ML-r²SCAN gives tetragonal MgRh<sub>4</sub>Zn<sub>2</sub>Si (P4/mmm) an elastic constant (C44) of 103.8 GPa.
ML-r2SCAN+U gives monoclinic Mn<sub>4</sub>ReTe<sub>8</sub>Ru<sub>3</sub>O<sub>24</sub> (P2<sub>1</sub>/c) an elastic constant (C44) of 32.9 GPa.
ML-r2SCAN+U gives tetragonal Ca<sub>2</sub>MnF<sub>6</sub> (P4<sub>2</sub>/mnm) an elastic constant (C44) of 23.3 GPa.
ML-r²SCAN predicts that tetragonal In<sub>2</sub>Sn<sub>3</sub>Mo<sub>5</sub>Rh<sub>10</sub> (P4/mmm) has an elastic constant (C44) of 114.5 GPa.
ML-r²SCAN gives trigonal BiB<sub>4</sub>N<sub>4</sub> (P-3) an elastic constant (C44) of 6.4 GPa.
ML-r²SCAN predicts that hexagonal NbIrAl (P-62m) has an elastic constant (C44) of 96.6 GPa.
ML-r2SCAN+U predicts that trigonal Cs<sub>2</sub>AlCrO<sub>4</sub> (P-3m1) has an elastic constant (C44) of 8.7 GPa.
ML-r2SCAN+rVV10 predicts that cubic Sr<sub>4</sub>Cu<sub>3</sub> (I-43d) has an elastic constant (C44) of 10.6 GPa.
ML-r2SCAN+rVV10 predicts that trigonal RaMgOTe (P3m1) has an elastic constant (C44) of 21.2 GPa.
ML-r²SCAN gives tetragonal Na<sub>10</sub>Ti<sub>2</sub>Ge<sub>3</sub>Te<sub>10</sub>O<sub>5</sub> (P4mm) an elastic constant (C44) of 12.0 GPa.
ML-r2SCAN+rVV10 predicts that monoclinic K<sub>2</sub>CdCl<sub>4</sub> (P2) has an elastic constant (C44) of 9.0 GPa.
ML-r²SCAN predicts that trigonal Y<sub>2</sub>Mg<sub>2</sub>AlGa<sub>6</sub>Pd<sub>7</sub> (P-3m1) has an elastic constant (C44) of 35.5 GPa.
ML-r²SCAN predicts that orthorhombic Eu<sub>3</sub>Ta<sub>3</sub>Ag<sub>8</sub>Te<sub>6</sub> (Immm) has an elastic constant (C44) of 20.4 GPa.
ML-r2SCAN+rVV10 and r2SCAN predicts that orthorhombic BaSr<sub>3</sub>La<sub>4</sub>Sb<sub>4</sub>Te<sub>4</sub> (Cmm2) has an elastic constant (C44) of 25.5 GPa.
ML-r²SCAN gives Hf6SeS2N6 (Immm) an elastic constant (C44) of 41.0 GPa.
ML-r2SCAN+rVV10 gives triclinic C<sub>19</sub>H<sub>13</sub>Cl<sub>2</sub>NO<sub>2</sub>S (P-1) an elastic constant (C44) of 6.4 GPa.
ML-r²SCAN gives triclinic Re<sub>4</sub>Mn<sub>11</sub> (P-1) an elastic constant (C44) of 92.6 GPa.
ML-r2SCAN+U predicts that trigonal CuSnTeO<sub>6</sub> (P312) has an elastic constant (C44) of 38.3 GPa.
ML-r²SCAN gives orthorhombic Yb<sub>3</sub>Au<sub>4</sub>Ge<sub>4</sub> (Immm) an elastic constant (C44) of 42.0 GPa.
ML-r²SCAN predicts that tetragonal Mg<sub>2</sub>Pd<sub>6</sub>Ag (P4<sub>2</sub>/mnm) has an elastic constant (C44) of 67.4 GPa.
ML-r2SCAN+rVV10 gives monoclinic K<sub>3</sub>InSe<sub>3</sub> (P2<sub>1</sub>/c) an elastic constant (C44) of 8.4 GPa.
ML-r²SCAN gives orthorhombic SrPt<sub>6</sub>Zn (Immm) an elastic constant (C44) of 58.7 GPa.
ML-r²SCAN gives orthorhombic Rh<sub>5</sub>PdPt<sub>6</sub> (Immm) an elastic constant (C44) of 121.8 GPa.
ML-r²SCAN gives trigonal CaScNbO<sub>6</sub> (P312) an elastic constant (C44) of 37.3 GPa.
ML-r²SCAN gives Ba2Ag4Ga3In (P-4m2) an elastic constant (C44) of 20.6 GPa.
ML-r²SCAN gives V12Ga3Sn (Pmmm) an elastic constant (C44) of 63.0 GPa.
ML-r2SCAN+rVV10 predicts that monoclinic Na<sub>2</sub>HfTe<sub>3</sub> (Cm) has an elastic constant (C44) of 17.0 GPa.
ML-r²SCAN gives trigonal PrSnZn<sub>2</sub>Ga<sub>2</sub> (P-3m1) an elastic constant (C44) of 39.9 GPa.
ML-r²SCAN gives monoclinic Ba<sub>2</sub>Y<sub>2</sub>S<sub>5</sub> (P2/m) an elastic constant (C44) of 33.1 GPa.
ML-r²SCAN gives hexagonal UIrAl (P-62m) an elastic constant (C44) of 65.8 GPa.
ML-r²SCAN gives hexagonal Dy<sub>2</sub>RhSi<sub>3</sub> (P6<sub>3</sub>/mmc) an elastic constant (C44) of 66.9 GPa.
ML-r²SCAN predicts that orthorhombic Y<sub>12</sub>Mg<sub>9</sub>Nb<sub>3</sub>Au<sub>4</sub> (Pmma) has an elastic constant (C44) of 36.6 GPa.